Machine-learning estimates, not calculations

- beta-Ga2O3 (C2/m), N on O's site next to W on Ga's site: surrogate HSE06 binding energy for N_O^0 + W_Ga^2+ -> (N_O-W_Ga)^2+ (> 0 is attractive) 1.51 eV
- cubic boron arsenide, calcium on the boron site paired with sulfur on the arsenic site: surrogate HSE06 binding energy for Ca_B^- + S_As^+ -> (Ca_B-S_As)^0 (> 0 is attractive) 1.54 eV
- MgO (Fm-3m), C on O's site next to a vacancy of O: ML-predicted HSE06 (remark: shallow levels aren't counted) (+/0) donor level above the valence band 3.15 eV
- InGaZnO4 (IGZO) (P2/m), barium on the indium site paired with germanium on the zinc site, ordered alloy structure: ML-HSE06 binding energy for neutral pair from neutral constituents (> 0 is attractive) 2.93 eV
- monoclinic zirconium dioxide, Vac_Zr-mediated Al_Zr diffusion, net charge -5: surrogate HSE06 migration barrier 2.26 eV
- 3C-silicon carbide, Vac_C-mediated Ta_C diffusion, net charge +4: estimated r2SCAN migration barrier 5.28 eV
- alpha-stannous oxide, potassium on the tin site paired with strontium on the tin site: ML-HSE06 binding energy for K_Sn^- + Sr_Sn^0 + h⁺ -> (K_Sn-Sr_Sn)^0 (> 0 is attractive) 0.23 eV
- monoclinic hafnia, interstitial gold (Au_i) diffusion, singly positive: ML-estimated r2SCAN migration barrier 2.41 eV
- diamond cubic silicon (Fd-3m), substitutional silver dopant paired with nickel in an interstitial position: ML-predicted HSE06 (remark: shallow levels aren't counted) (+/0) donor level above the valence band 0.2 eV
- zinc blende gallium antimonide (F-43m), antimony-on-gallium antisite defect paired with titanium on the gallium site: ML-estimated HSE06 binding energy for neutral pair from neutral constituents (> 0 is attractive) 0.17 eV
- α-quartz SiO2 (P3221), vacancy of Si next to interstitial H: ML-predicted HSE06 binding energy for Vac_Si^0 + H_i^+ -> (Vac_Si-H_i)^+ (> 0 is attractive) 1.47 eV
- ordered Hf0.5Zr0.5O2 (Pc), scandium on the hafnium site paired with lithium in an interstitial position, ordered alloy structure: ML-estimated HSE06 binding energy for Sc_Hf^- + Li_i^- -> (Sc_Hf-Li_i)^2- (> 0 is attractive) 0.07 eV
- alpha-Al2O3 (R-3c), As on O's site next to a vacancy of O: surrogate HSE06 binding energy for As_O^- + Vac_O^- -> (As_O-Vac_O)^2- (> 0 is attractive) 1.01 eV
- bixbyite indium(III) oxide, fluorine in an interstitial position paired with nitrogen in an interstitial position: surrogate HSE06 (remark: shallow levels aren't counted) (0/-) acceptor level above the valence band 2.5 eV
- YF3 (Pnma), Nb migration by the interstitial mechanism, orthorhombic, charge +1: surrogate HSE06 migration barrier 1.39 eV
- molybdenite (molybdenum disulphide) (P63/mmc), molybdenum vacancy defect paired with potassium in an interstitial position: ML-predicted HSE06 binding energy for Vac_Mo^3- + K_i^+ -> (Vac_Mo-K_i)^2- (> 0 is attractive) 1.95 eV
- 2H-tungsten diselenide, fluorine in an interstitial position paired with hydrogen in an interstitial position: ML-HSE06 binding energy for Fermi level at the valence band maximum (> 0 is attractive) 0.75 eV
- h-BN (P63/mmc), In on B's site next to interstitial K: estimated HSE06 binding energy for In_B^0 + K_i^+ -> (In_B-K_i)^+ (> 0 is attractive) 0.66 eV
- rutile germania (P42/mnm), carbon on the oxygen site paired with magnesium on the germanium site: surrogate HSE06 (remark: shallow levels aren't counted) (2+/0) transition level above the valence band 2.37 eV
- zinc blende ZnSe, silver on the zinc site paired with gallium on the zinc site: ML-predicted HSE06 (remark: shallow levels aren't counted) (+/0) donor level above the valence band 0.13 eV
- cubic diamond (carbon), substitutional iodine dopant paired with a substitutional oxygen dopant: ML-predicted HSE06 (remark: shallow levels aren't counted) (2+/+) double donor level above the valence band 1.26 eV
- w-aluminum nitride, manganese on the aluminum site paired with zirconium on the aluminum site: ML-estimated HSE06 (remark: shallow levels aren't counted) (2+/+) double donor level above the valence band 0.77 eV
- Cu2O (copper(I) oxide) (Pn-3m), chlorine on the oxygen site paired with sulfur on the oxygen site: ML-predicted HSE06 binding energy for neutral pair from neutral constituents (> 0 is attractive) -0.06 eV
- zinc blende ZnS, Vac_Zn-mediated Hf_Zn diffusion, net charge 0: surrogate r2SCAN migration barrier 1.58 eV